Q: What does ML-r2SCAN+rVV10 and r2SCAN give for Zn3AlAs3 (space group P-4m2)?
A: The largest longitudinal e is 0.4 C/m².

Task: estimate the ML-r²SCAN result for monoclinic KRbPdO<sub>3</sub> (space group Cm, #8).
Answer: reflectance below the gap 0.11

Task: estimate the ML-r2SCAN+rVV10 result for monoclinic Mn<sub>3</sub>GaSiBi<sub>12</sub>Se<sub>22</sub>S (space group Pc, #7).
Answer: vibrational free energy (100 K) 13 meV/atom

Task: estimate the ML-r²SCAN result for tetragonal Ta<sub>3</sub>Re<sub>2</sub>Pd (space group P4/mmm, #123) (remark: probably metallic, and in good metals electrons carry most of the heat).
Answer: minimum lattice thermal conductivity 0.83 W/(m K)

Q: What does ML-r²SCAN give for tetragonal Ba<sub>2</sub>CuZn<sub>4</sub>In<sub>3</sub> (space group P-4m2, #115)?
A: The absorption of a small sphere in water (700 to 1350 nm) is 5.6 μm²/μm³.

Q: What does ML-r²SCAN give for monoclinic Ag<sub>4</sub>Mo<sub>7</sub> (space group C2/m, #12)?
A: The daylight through a 10 nm film is 14 %.

Task: estimate the ML-r²SCAN result for monoclinic NaBiP<sub>4</sub>O<sub>12</sub> (space group P2<sub>1</sub>, #4).
Answer: cohesive energy 5.1 eV/atom

Task: estimate the ML-r2SCAN with HSE06 band edges result for the TiAl/H-terminated diamond(110) metal-semiconductor junction (remark: this method failed a lab check).
Answer: hole barrier 0.3 eV